Estimated by a model fitted to DFT

| Compound | Method | Work of separation [J/m²] |
|---|---|---|
| P6/mmm VB2(10-12) on Pnma Ni2Si(001) | ML-estimated r2SCAN+rVV10 | 4.09 |
| LiO (0001) covered by SnF<sub>3</sub> (111) | ML-estimated r2SCAN+rVV10 | 1.11 |
| TiSe (10-10) covered by ZrW<sub>2</sub> (100) | ML-estimated r2SCAN+rVV10 | 2.98 |
| I4/mmm Y2BiO2(001) on P6/mmm NbAu2(10-10) | ML-estimated r2SCAN+rVV10 | 2.98 |